These calculated values have been blurred a little, so none is exact

{"compound": "diamond cubic Si", "space_group": "Fd-3m", "system": "Ga-vacancy complex", "method": "approximate HSE06", "pair binding energy (> 0 is attractive) for Fermi level at the valence band maximum [eV]": 1.55}
{"compound": "zinc-blende SiGe", "space_group": "F-43m", "system": "vacancy of Si next to interstitial O, an ordered alloy", "method": "approximate HSE06", "remark": "v_Si–O_i(0) can rearrange into a lower defect; v_Si–O_i(-1) can rearrange into a lower defect", "transition level ε(0/-) measured down from the CBM [eV]": 0.98}
{"compound": "wurtzite GaN", "space_group": "P63mc", "system": "Al on Ga's site next to a vacancy of Ga", "method": "approximate HSE06", "transition level ε(2-/3-) measured down from the CBM [eV]": 1.12}
{"compound": "m-ZrO2", "system": "pair made of a N atom occupying an O lattice site and the O vacancy", "method": "approximate HSE06", "pair binding energy (> 0 is attractive) for neutral pair from neutral constituents [eV]": 3.25}
{"compound": "2H-MoS2", "space_group": "P63/mmc", "system": "pair made of a Ta atom occupying a Mo lattice site and the Mo vacancy", "method": "approximate HSE06", "remark": "Ta_Mo–v_Mo(-3) may not be converged", "transition level ε(2-/3-) measured down from the CBM [eV]": 0.38}
{"compound": "monoclinic HfO2", "space_group": "P21/c", "system": "Br diffusing interstitially, -1 charge state", "method": "approximate HSE06", "remark": "The r2SCAN search in 240 sites also met a path whose top is at only about 1.2 eV", "(1 0 0) in-plane migration barrier [eV]": 1.99}
{"compound": "hafnon (HfSiO4)", "system": "pair made of a N atom occupying an O lattice site and a Ti atom occupying a Hf lattice site", "method": "approximate HSE06", "transition level ε(+/0) measured from the VBM [eV]": 1.89}
{"compound": "3C-SiC", "space_group": "F-43m", "system": "vacancy-mediated Bi diffusion on the Si sublattice, neutral, unpaired electrons: 1", "method": "approximate r2SCAN", "remark": "The lowest form's or the saddle's largest moves, in the smaller cell and then in HSE06, add up to over 0.8 Å, so HSE06's value is less sure", "ΔEm for 3D migration [eV]": 5.25}